Q: What does ML-HSE06 give for amorphous Si7As10Se58Te25 (remark: a learned potential made the glass)?
A: The estimated electronic gap not counting tail states is 1.82 eV.

Task: estimate the ML-HSE06 result for amorphous Si73Mg10Ti9La8 oxide (remark: a learned potential made the glass).
Answer: estimated E$_{gap}$ (incl. tail states) 4.73 eV

Task: estimate the ML-r²SCAN+D3 result for amorphous As$_{27}$Ge$_{19}$Si$_{12}$Te$_{42}$ (remark: a learned potential made the glass).
Answer: estimated electronic gap not counting tail states 1.11 eV

Task: estimate the ML-HSE06 result for amorphous Ga66Sc34 oxide (remark: a learned potential made the glass).
Answer: estimated E$_{gap}$ (incl. tail states) 4.50 eV

Task: estimate the ML-HSE06 result for amorphous Ge47Si12Te41 (remark: a learned potential made the glass).
Answer: estimated electronic gap not counting tail states 1.35 eV

Q: What does ML-r2SCAN give for amorphous SiSrScYO$_{x}$N$_{y}$ (Si:Sr:Sc:Y = 66:21:10:3, O:N = 94:6) (remark: a learned potential made the glass)?
A: The estimated E$_{gap}$ (incl. tail states) is 3.95 eV.

Task: estimate the ML-HSE06 result for amorphous SrSiYO$_{x}$N$_{y}$ (Sr:Si:Y = 48:41:11, O:N = 65:35) (remark: a learned potential made the glass).
Answer: estimated E$_{gap}$ (incl. tail states) 3.44 eV

Task: estimate the ML-HSE06 result for amorphous SiYO$_{x}$N$_{y}$ (Si:Y = 70:30, O:N = 95:5) (remark: a learned potential made the glass).
Answer: estimated E$_{gap}$ (incl. tail states) 5.24 eV

Task: estimate the ML-HSE06 result for amorphous Ge19Si14Se67 (remark: a learned potential made the glass).
Answer: estimated electronic gap not counting tail states 2.44 eV

Task: estimate the ML-r2SCAN result for amorphous Sc$_{0.56}$Si$_{0.31}$Al$_{0.13}$O$_{1.655}$ (remark: a learned potential made the glass).
Answer: estimated E$_{gap}$ (incl. tail states) 4.26 eV

Task: estimate the ML-HSE06 result for amorphous SiLaO$_{x}$N$_{y}$ (Si:La = 57:43, O:N = 83:17) (remark: a learned potential made the glass).
Answer: estimated E$_{gap}$ (incl. tail states) 4.66 eV

Q: What does ML-HSE06 give for amorphous As$_{48}$Ge$_{23}$Se$_{16}$Te$_{13}$ (remark: a learned potential made the glass)?
A: The estimated electronic gap not counting tail states is 1.57 eV.